## ML antimonene contacted by TaN(100)
ML-r²SCAN+rVV10 with HSE06 band edges results
remark: this method failed a lab check
Ec − EF at the interface: 0.77 eV

## a-Ga21Ge24Si13Te42 (at.%)
an ML model of a learned potential results
density ρ: 4.90 g/cm³

## Y3SnN4 (Pm-3m)
ML-r²SCAN, quasi-harmonic to first order results
αV/3 at room temperature (r2SCAN): 10.7 ppm/°C

## Mg2Sn(111)/ScAs(100)
ML-r²SCAN+rVV10 results
remark: this method failed a lab check
ideal work of separation: 0.82 J/m^2

## (111)-oriented Pb2Gd2O7 surface (Fd-3m, No. 227)
ML-DFT-r2SCAN results
surface energy: 1.02 J/m^2

## P-62m CaAgAs(10-10) on P63/mcm Zr5Si3(10-10)
ML-r²SCAN+rVV10 results
remark: this method failed a lab check
ideal work of separation: 2.84 J/m^2

## ZnZrHf (I4mm, No. 107), Zr and Zn on each other's sites, charge: 0
ML-DFT-r2SCAN results
formation energy of a close antisite pair: 1.41 eV

## Li2YBiTe (P-3m1), carriers: holes
ML-HSE06 with spin-orbit coupling where it matters, averaged at 300 K, over all directions results
⟨mh*⟩ (HSE06): 0.274 mₑ

## BeLi2SiS4 (I-4, No. 82)
ML-DFT-r2SCAN results
E_form: -1.23 eV per atom

## ReRb2H3I2Br (P1, No. 1)
ML-r²SCAN+rVV10 results
predicted band gap: 2.45 eV

## Pt18Ag3Zn3La4Ba3 (R3, No. 146)
ML-DFT-r2SCAN results
unscreened plasma frequency: 2.36 eV

## Fe4As2O9 (P321, No. 150)
ML-r²SCAN+U results
hole eff. mass: 4.3 mₑ